Surrogate-model predictions (not simulated directly)

ML-r2SCAN run on Y2ScGa3NiGe2 in P3m1 finished: σ_abs/V for a small spherical nanoparticle in water at λ = 700–1350 nm = 3.53 μm²/μm³
ML-r²SCAN+rVV10 run on AuCu3-type LaBi3 finished: σ_abs/V for a small spherical nanoparticle in water at λ = 700–1350 nm = 3.59 μm²/μm³